crystal, theory, remark, n-SBH [eV]
TaC(100) contact to ML BiOI, ML-r2SCAN+rVV10 with HSE06 band edges, this method failed a lab check, -0.61
Ni(100) contact to ML SnSe, ML-r2SCAN+rVV10 with HSE06 band edges, this method failed a lab check, 0.52
monolayer TiS3 on HfSiS, ML-r2SCAN+rVV10 with HSE06 band edges, this method failed a lab check, 0.30
Pd(110) contact to ML GeSe, ML-r2SCAN+rVV10 with HSE06 band edges, this method failed a lab check, 1.00
Rh(110) contact to ML MoS₂, ML-r2SCAN+rVV10 with HSE06 band edges, this method failed a lab check, 0.85
monolayer ZrSe2 on Mg(0001), ML-r2SCAN+rVV10 with HSE06 band edges, this method failed a lab check, 0.23
PdBi₂ contact to ML ZrSe₂, ML-r2SCAN+rVV10 with HSE06 band edges, this method failed a lab check, 0.22
Sb(0001) contact to ML PtTe₂, ML-r2SCAN+rVV10 with HSE06 band edges, this method failed a lab check, 0.41
Cd(0001) contact to ML PtTe₂, ML-r2SCAN+rVV10 with HSE06 band edges, this method failed a lab check, 0.54
Mg(0001) contact to ML Sb₂Te₃, ML-r2SCAN+rVV10 with HSE06 band edges, this method failed a lab check, -0.42
Pb(110) contact to ML arsenene, ML-r2SCAN+rVV10 with HSE06 band edges, this method failed a lab check, 0.57
monolayer antimonene on Ni(100), ML-r2SCAN+rVV10 with HSE06 band edges, this method failed a lab check, 0.94